CoNi3 (space group P4/nmm, No. 129) | ML-r²SCAN | imaginary dielectric function ε2 (interband only) at 0.5 eV: 69
I2Lu2Mo3O12Zn (space group Pca21, No. 29) | ML-r2SCANh | bandgap calculated with spin–orbit coupling (SOC): 2.70 eV
AlLaS3 (space group Cmc21, No. 36) | ML-r2SCAN+rVV10 and PBEsol+U | largest squared electromechanical coupling coefficient for thickness vibration: 1.55 %
Cu8Ge (space group I4/mmm) | ML-r2SCAN+rVV10 | energy of cohesion: 4.08 eV/atom
AgIrPd (space group P4/nmm, No. 129) | ML-r²SCAN | B/G: 2.67
Rb2Fe2Ni3Ge3F26 (space group Pnma) | ML-r2SCAN+U | ΔE to next CB (same spin): 0.00 eV
Ba2GaLa (space group P6/mmm, No. 191) | ML-r2SCAN+rVV10 | cohesive energy including spin-orbit coupling: 3.09 eV/atom
ordered RbSe0.5S1.5 (space group P21/c, No. 14) | ML-HSE06 | predicted Eg^dir (with SOC): 3.34 eV
BiF7Rh (space group P21/c, No. 14) | ML-r²SCAN | stiffness coefficient c44: 28.1 GPa
AgBa2GaRh (space group P4/nmm, No. 129) | ML-r²SCAN | imaginary dielectric function ε2 (interband only) at 5 eV: 3.69
V3SnN (space group Cmcm) | ML-r²SCAN | reflectance at the local minimum of the reflection spectrum: 45.8 %
KF(100) on top of GaP(100) | ML-r2SCAN+rVV10 with HSE06 band edges | conduction band step from GaP to KF: 1.15 eV
InMg5Al2 (space group Immm), (011) surface | ML-r²SCAN | isotropic part of the surface stress tensor (positive for tension): 0.89 N/m
AsCsSn (space group P63mc, No. 186) | ML-r²SCAN | vibrational Helmholtz energy A_vib at 600 K: -245 meV atom⁻¹
Cmc21 K2Se3(010) on F-43m BeTe(111)B | ML-r2SCAN+rVV10 | potential step due to the interface dipole: -2.37 eV
Ba6Ge6Mg3O27W2 (space group Pmm2, No. 25) | ML-r2SCAN+U and HSE06 | sum of infrared (IR) band intensities: 24298 km/mol
Y2HfScCr4Si16 (space group I4/mmm) | ML-r²SCAN | density of states at the Fermi energy: 0.297 per eV per atom
COTeTh2 (space group P21, No. 4) | ML-r²SCAN | mdh*: 2.11 m_e
AgCdLiS4Sn (space group P3, No. 143) | ML-r²SCAN | vibrational Helmholtz energy A_vib at 200 K: 10.4 meV atom⁻¹
O5Ta4Zr (space group P4/mmm, No. 123) | ML-r²SCAN | stiffness coefficient c33: 479 GPa
Cu3GeS3Se (space group Cm, No. 8) | ML-r²SCAN | imaginary dielectric function ε2 (interband only) at 0.5 eV: 18.8
Fe2HfS4 (space group P4122, No. 91) | ML-r²SCAN | ab-plane hole mass: 3.6 m_e
O20Ta2Ti3V4W (space group Cmm2, No. 35), (110) slab, from the bulk band edges | ML-r2SCAN+U | CBM depth below vacuum: 5.10 eV
AsBi6Ca6LaS3 (space group Pc, No. 7) | ML-r2SCAN+rVV10 | Poisson ratio: 0.261
BaN2Zr (space group R-3m, No. 166) | ML-r²SCAN | sub-gap reflectivity R: 0.272
Cu2GdLaO2S2 (space group P4mm, No. 99) | ML-r2SCAN shifted to the HSE06 gap | refractive index for 589 nm light polarised normal to the c axis: 2.72
O6SnTeTl2 (space group P-31c, No. 163), for T = 300 K | ML-r²SCAN | median velocity of the phonons responsible for heat conduction: 1.78 km/s
GeO12Tc3Ti2 (space group I41md, No. 109) | ML-r2SCAN shifted to the HSE06 gap | predicted absorption onset relative to the band gap: 0.186 eV
Y4CuO7 (space group C2/m) | ML-r²SCAN | minimum lattice thermal conductivity: 1.32 W/m·K
Cu2Y3Zr4 (space group C2/m, No. 12) | ML-r²SCAN | stiffness coefficient c11: 101 GPa
Ni3Sn4(100)/Cs2SnCl6(100) interface | ML-r2SCAN+rVV10 with HSE06 band edges (remark: this method failed a lab check) | hole injection barrier: 3.37 eV
TaTi5C6 (space group C2/m) | ML-r²SCAN | ρλ product along the best axis: 16.1 ×10⁻¹⁶ Ω m²